Estimates, from a fitted model

# ML-estimated bulk modulus B [GPa]; ML-estimated Young's modulus [GPa]; ML-estimated linear thermal expansion coefficient [×10⁻⁶ K⁻¹]; ML-estimated thermal conductivity [W/(m K)]; ML-estimated melting point T_m [kelvin]
Gd2Al4O9 is 179, 262, 7.4, 7.8, 2200
P4/nmm Dy0.95Er0.05ClO is 85, 104, 15.6, 2.90, 1700
LaFeAsO0.8F0.2 is 89, 113, 14.2, 2.67, 1700
P6_3/mmc ZrBeSi is 144, 283, 8.9, 42.4, 2400
BaNiSi2Te6 is 29.3, 35.1, 15.6, 0.64, 1100
CrMoO6 is 28.8, 40.0, 18.3, 3.63, 660
Sm1.9Tb0.1Sn2O7 is 195, 236, 8.1, 2.86, 2200
Pnma LaCoSe3 is 68, 82, 14.7, 1.19, 1400
RbBr3 is 8.1, 11.1, 49.6, 0.451, 480
GaFO is 128, 181, 8.1, 12.8, 1700
Im-3 LaSn12Os4 is 102, 128, 11.3, 4.65, 1500
Ba2Y0.96Gd0.04Cu3O6.85 is 110, 156, 15.1, 5.4, 1600
V2Mo is 216, 153, 7.3, 49.4, 2300
Fm-3m Ar0.4Yb0.6 is 18.7, 26.7, 30.0, 3.05, 770
Yb2HgSe4 is 61, 49.6, 9.6, 1.13, 1400
Si0.1Ga0.9 is 62, 63, 21.3, 35.5, 440
B6N is 218, 489, 6.7, 66, 2200
ErB4S is 158, 286, 6.9, 23.7, 2400
Sr1.4Co0.6MnGaO5.5 is 130, 142, 9.8, 2.07, 1700
ZnBiF5 is 49.3, 65, 15.8, 1.02, 910
Yb4Mg3Ni2 is 40.9, 51, 19.3, 20.5, 860
PbO1.368Si0.6 is 51, 70, 14.3, 3.90, 1100
La3Ge7 is 70, 83, 14.7, 11.7, 1400
P14H3PtCl3O24 is 15.2, 25.8, 24.9, 2.58, 530